Estimates, from a fitted model

# ML-estimated a-axis length [ångströms]; ML-estimated thermal conductivity κ [W/mK]; ML-estimated bulk modulus [gigapascals]; ML-estimated formation enthalpy [eV per atom]; ML-estimated melting point T_m [K]
Lu₀.₈Dy₀.₂Rh₂ (Fd-3m): 7.85 18.9 171 -0.71 2020
KRb2FeBr6 (Fm-3m): 10.70 0.82 15.8 -1.54 790
Ni(GaH4)2 (P42nm): 6.217 3.50 16.9 0.03 364
Y2AlNiO6 (R-3c): 6.026 3.73 185 -3.15 1918
Re₂IrC₂ (I4/mmm): 3.108 28.4 364 -0.04 2287
LiPd₃O₄ (Pm-3n): 5.256 9.7 187 -0.93 1500
ZnCeF₆ (R-3): 6.272 2.26 30.8 -3.42 866
ErCuBi (P6₃mc): 4.589 2.56 71 -0.54 1506
Gd₃Li₃W₂O₁₂ (Ia-3d): 8.52 2.27 118 -2.94 1779
Ba2Eu2Zr2Cu2O11 (P4/mmm): 3.993 3.49 125 -2.99 1944
YFe4Be3O12 (Im-3): 7.93 6.2 205 -2.30 1591
Ba2NiSi3 (P6/mmm): 6.54 5.6 51 -0.55 1457
Ga₀.₀₆Pd₀.₉₄MnSb (F-43m): 6.70 16.4 85 -0.43 1213
TbAl₀.₃₅Si₁.₆₅ (I4₁/amd): 5.020 16.6 89 -0.67 1630
LuCdPO (R-3m): 3.836 3.18 107 -1.93 1822
Eu₁₀Al₃Ru (P6₃/mmc): 9.37 0.91 24.7 -0.28 982
P₂Se₀.₉Te₂.₁ (R-3m): 3.974 1.25 37.4 0.00 681
BaTi₀.₃₉Zr₀.₆₁O₃ (Pm-3m): 4.632 4.89 152 -3.58 2545
Ga₂S (P6₂22): 4.726 8.5 51 -0.49 823
CaGeSn (P63/mmc): 4.220 12.2 45.9 -0.50 1081
PrCuZnSb₂ (P-3m1): 4.389 2.20 61 -0.60 1268
RbAgI₃ (I4/mmm): 8.67 0.357 14.2 -0.82 684
Mg3Ga2SO9 (P63/mmc): 7.11 3.60 112 -2.49 1640
CeIn₂ (P6/mmm): 4.819 7.6 59 -0.57 1565
NbErS2 (P-6m2): 3.651 11.8 121 -1.66 2035
CsP2Ru2 (I4/mmm): 4.100 11.6 52 -0.70 1594
InBiHf₂Ir₂ (I-42d): 8.18 3.15 162 -0.73 1881
SrMg2Al2 (I4/mmm): 4.647 32.8 42.2 -0.19 1059
Mn₃Ir₀.₇₆Co₀.₂₄Si (P2₁3): 6.95 5.5 146 -0.32 1575
Er₂Ti₂.₇₉V₀.₂₁Si₄ (P4₁2₁2): 7.41 5.8 120 -0.81 1991
SmNb3B (P4mm): 4.727 16.8 128 -0.24 1748
Ba₃CdIrO₆ (R-3c): 10.20 1.50 105 -2.22 1668